Formula & Symmetry & System & Theory & Ionization potential [eV] \\
\hline
Cd5SeS4 & Cmc21 & (130) surface, from the bulk band edges & ML-HSE06 & 6.5 \\
BaTa2N4 & Cmcm & (100) surface, from the bulk band edges & ML-r2SCAN & 3.6 \\
Ba2AsF & R-3m & (0001) surface, from the bulk band edges & ML-r2SCAN & 2.8 \\
HfCoP(100) & F$\bar{4}$3m, No. 216 & from the bulk band edges & ML-r2SCAN & 4.2 \\
Li$_2$Sr$_3$Sc$_2$O$_5$S$_2$(105) & I4/mmm, No. 139 & from the bulk band edges & ML-r2SCAN & 4.0 \\
CuHgPO4 & C2/m & (100) surface, from the bulk band edges & ML-r2SCAN & 6.4 \\
Sr$_4$Cd(CN$_2$)$_4$F$_2$(100) & P2$_1$/c, No. 14 & from the bulk band edges & ML-HSE06 & 6.3 \\
Fe6OF11 & P1 & (110) surface, from the bulk band edges & ML-HSE06 & 5.9 \\
MgBeZn$_2$Se$_4$(001) & P2$_1$2$_1$2$_1$, No. 19 & from the bulk band edges & ML-HSE06 & 6.5 \\
Sc$_3$B$_2$As$_5$SeS$_{12}$(11$\bar{2}$0) & P6$_3$mc, No. 186 & from the bulk band edges & ML-r2SCAN & 5.9 \\
Cu$_2$SrSiS$_4$(001) & I$\bar{4}$2m, No. 121 & from the bulk band edges & ML-HSE06 & 5.6 \\
Y$_4$Bi$_2$S$_9$(201) & Pnma, No. 62 & from the bulk band edges & ML-r2SCAN+rVV10 & 6.0 \\
LiZrO(PO4) & Pnma & (010) surface, from the bulk band edges & ML-r2SCAN & 7.2 \\
MgSnPbSe3 & P-1 & (11-1) surface, from the bulk band edges & ML-HSE06 & 4.6 \\
NaBa$_4$O$_4$Cl(110) & P4/n, No. 85 & from the bulk band edges & ML-HSE06 & 4.1 \\
SrTi$_3$VO$_9$(101) & I$\bar{4}$2d, No. 122 & from the bulk band edges & ML-HSE06 & 6.4 \\